ML-r2SCAN gives amorphous Se-Ge-Te (37 at.% Ge and 9 at.% Te, balance Se) (remark: a learned potential made the glass) a low-frequency dielectric constant of 12.0.